MnNbB2(101) surface (Pnma, No. 62); an ML model of the study of adsorption in HSE06+D4 (starting from r2SCAN's structures); adsorption energy E_ads of CO calculated using HSE06 with the D4 dispersion correction: -2.46 eV
Fe2(HPO3)3 (iron(III) phosphite) (P63/m, No. 176), H–O exchange defect, charge: 0; ML-r2SCAN+U; energy cost of swapping two nearby atoms: 1.86 eV
HfNa2Se3 (C2/m, No. 12), Hf(Na), at the chemical potential limit most favorable to the defect; ML-r2SCAN with HSE06 band edges (remark: further charges may be stable); defect formation energy with EF halfway between the VBM and CBM: -1.25 eV
Na2Si12O25 (P1, No. 1); ML-HSE (remark: without LO-TO splitting); highest Γ-point phonon frequency: 1277 cm-1